Estimates, from a fitted model

The ML-estimated highest zone-center phonon frequency of Sn$_{2}$GeP$_{4}$ (#41) (room temperature) is 380 cm⁻¹.
The ML-estimated highest zone-center phonon frequency of K$_{3}$As$_{2}$F$_{9}$ (room temperature) is 667 cm⁻¹.